{"formula": "BaGaF5", "sg": "P212121, orthorhombic", "case": "substitutional Si on the Ga site (SiGa)", "xc": "ML-DFT-HSE06", "remark": "further charges may be stable", "transition level ε(0/+1) measured from the VBM [eV]": 7.01}
{"formula": "Be2Sn2As3P", "sg": "C2, monoclinic", "case": "substitutional Sb on the Sn site (SbSn)", "xc": "ML-DD-RSH-CAM", "remark": "further charges may be stable", "transition level ε(0/+1) measured from the VBM [eV]": 1.12}
{"formula": "Ag11Ge4RuO16", "sg": "P-1, triclinic", "case": "substitutional Se on the O site (SeO)", "xc": "ML-r²SCAN with HSE06 band edges", "remark": "further charges may be stable", "transition level ε(0/+1) measured from the VBM [eV]": 0.50}
{"formula": "InSbS", "sg": "Pnma, orthorhombic", "case": "substitutional Cl on the S site (ClS)", "xc": "ML-r²SCAN+rVV10 with HSE06 band edges", "remark": "further charges may be stable", "transition level ε(0/+1) measured from the VBM [eV]": 1.35}
{"formula": "Ra2Al2B4P2O13F6", "sg": "P-62c, hexagonal", "case": "Al vacancy (VAl)", "xc": "ML-r²SCAN with HSE06 band edges", "remark": "further charges may be stable", "transition level ε(0/+1) measured from the VBM [eV]": 1.06}
{"formula": "Sr2GeO4", "sg": "I4/mmm, tetragonal", "case": "O vacancy (VO)", "xc": "ML-DFT-HSE06", "remark": "further charges may be stable", "transition level ε(0/+1) measured from the VBM [eV]": 3.05}
{"formula": "CdGaON", "sg": "Pca21, orthorhombic", "case": "substitutional Cl on the O site (ClO)", "xc": "ML-DFT-HSE06", "remark": "further charges may be stable", "transition level ε(0/+1) measured from the VBM [eV]": 1.60}
{"formula": "K3OI", "sg": "Pm-3m, cubic", "case": "substitutional Cl on the O site (ClO)", "xc": "ML-DFT-HSE06", "remark": "further charges may be stable", "transition level ε(0/+1) measured from the VBM [eV]": 2.29}
{"formula": "Ge4SSe3", "sg": "R3m", "case": "F on S's site", "xc": "ML-DD-RSH-CAM", "remark": "further charges may be stable", "transition level ε(0/+1) measured from the VBM [eV]": 0.41}
{"formula": "Mg2ZnSeS2", "sg": "Cmc21", "case": "V on Zn's site", "xc": "ML-DD-RSH-CAM", "remark": "further charges may be stable", "transition level ε(0/+1) measured from the VBM [eV]": 2.36}
{"formula": "Sb2Si2O7", "sg": "C2/m, monoclinic", "case": "substitutional N on the O site (NO)", "xc": "ML-r²SCAN with HSE06 band edges", "remark": "further charges may be stable", "transition level ε(0/+1) measured from the VBM [eV]": 0.05}
{"formula": "Ca2PdO4", "sg": "Pbam, orthorhombic", "case": "substitutional F on the O site (FO)", "xc": "ML-r²SCAN with HSE06 band edges", "remark": "further charges may be stable", "transition level ε(0/+1) measured from the VBM [eV]": 1.35}
{"formula": "Sr(SCN)2", "sg": "C2/c, monoclinic", "case": "substitutional O on the N site (ON)", "xc": "ML-DFT-HSE06", "remark": "further charges may be stable", "transition level ε(0/+1) measured from the VBM [eV]": 2.54}
{"formula": "CuP2TeO8", "sg": "Cc, monoclinic", "case": "substitutional W on the Cu site (WCu)", "xc": "ML-DFT-HSE06", "remark": "further charges may be stable", "transition level ε(0/+1) measured from the VBM [eV]": 2.56}
{"formula": "LiCu2AsS4", "sg": "I-42m, tetragonal", "case": "substitutional Mo on the As site (MoAs)", "xc": "ML-r²SCAN with HSE06 band edges", "remark": "further charges may be stable", "transition level ε(0/+1) measured from the VBM [eV]": 0.85}
{"formula": "BaSb2O6", "sg": "C2/c, monoclinic", "case": "O self-interstitial (O_{i})", "xc": "ML-r²SCAN with HSE06 band edges", "remark": "further charges may be stable", "transition level ε(0/+1) measured from the VBM [eV]": 1.53}
{"formula": "Al2O3", "sg": "C2/m, monoclinic", "case": "substitutional Mn on the O site (MnO)", "xc": "ML-r²SCAN with HSE06 band edges", "remark": "further charges may be stable", "transition level ε(0/+1) measured from the VBM [eV]": 3.18}
{"formula": "BaMg2As2", "sg": "P-3m1, trigonal", "case": "Ba antisite on the Mg site (BaMg)", "xc": "ML-r²SCAN with HSE06 band edges", "remark": "further charges may be stable", "transition level ε(0/+1) measured from the VBM [eV]": 0.03}
{"formula": "Mn3Si2Se6", "sg": "P-31c", "case": "interstitial Si", "xc": "ML-r²SCAN+rVV10 with HSE06 band edges", "remark": "further charges may be stable", "transition level ε(0/+1) measured from the VBM [eV]": 1.08}
{"formula": "NaYMg2S4", "sg": "P-3m1, trigonal", "case": "Na self-interstitial (Na_{i})", "xc": "ML-r²SCAN+rVV10 with HSE06 band edges", "remark": "further charges may be stable", "transition level ε(0/+1) measured from the VBM [eV]": 3.34}
{"formula": "chalcopyrite LiAlTe2", "case": "substitutional Si on the Al site (SiAl)", "xc": "ML-r²SCAN+rVV10 with HSE06 band edges", "remark": "further charges may be stable", "transition level ε(0/+1) measured from the VBM [eV]": 1.90}
{"formula": "CaCuAs", "sg": "P63/mmc", "case": "S on As's site", "xc": "ML-DFT-HSE06", "remark": "further charges may be stable", "transition level ε(0/+1) measured from the VBM [eV]": 0.43}
{"formula": "CaSrC2O6", "sg": "C2/c, monoclinic", "case": "substitutional Sb on the Ca site (SbCa)", "xc": "ML-r²SCAN with HSE06 band edges", "remark": "further charges may be stable", "transition level ε(0/+1) measured from the VBM [eV]": 4.13}
{"formula": "BaNa2TeW2Se9O2", "sg": "P-1, triclinic", "case": "Te antisite on the Ba site (TeBa)", "xc": "ML-r²SCAN with HSE06 band edges", "remark": "further charges may be stable", "transition level ε(0/+1) measured from the VBM [eV]": 0.52}
{"formula": "AgRhO2", "sg": "R-3m, rhombohedral", "case": "substitutional Sr on the Ag site (SrAg)", "xc": "ML-r²SCAN with HSE06 band edges", "remark": "further charges may be stable", "transition level ε(0/+1) measured from the VBM [eV]": 2.12}
{"formula": "N7H7KO4", "sg": "P21/c, monoclinic", "case": "substitutional Cl on the O site (ClO)", "xc": "ML-DFT-HSE06", "remark": "further charges may be stable", "transition level ε(0/+1) measured from the VBM [eV]": 1.83}
{"formula": "chalcopyrite BeGeP2", "case": "substitutional Ni on the Ge site (NiGe)", "xc": "ML-r²SCAN with HSE06 band edges", "remark": "further charges may be stable", "transition level ε(0/+1) measured from the VBM [eV]": 0.17}
{"formula": "BaTh(PO4)2", "sg": "C2221, orthorhombic", "case": "substitutional Nb on the Th site (NbTh)", "xc": "ML-r²SCAN with HSE06 band edges", "remark": "further charges may be stable", "transition level ε(0/+1) measured from the VBM [eV]": 3.40}
{"formula": "ZnGeAsP", "sg": "Cc", "case": "P vacancy", "xc": "ML-DD-RSH-CAM", "remark": "further charges may be stable", "transition level ε(0/+1) measured from the VBM [eV]": 0.43}
{"formula": "BaTiO3", "sg": "C2/c, monoclinic", "case": "O self-interstitial (O_{i})", "xc": "ML-r²SCAN with HSE06 band edges", "remark": "further charges may be stable", "transition level ε(0/+1) measured from the VBM [eV]": 0.92}
{"formula": "CdSiSb2", "sg": "I-42d, tetragonal", "case": "substitutional In on the Cd site (InCd)", "xc": "ML-r²SCAN+rVV10 with HSE06 band edges", "remark": "further charges may be stable", "transition level ε(0/+1) measured from the VBM [eV]": 0.93}
{"formula": "Ga4Sb3As", "sg": "P-43m, cubic", "case": "H interstitial (H_{i})", "xc": "ML-DD-RSH-CAM", "remark": "further charges may be stable", "transition level ε(0/+1) measured from the VBM [eV]": 0.47}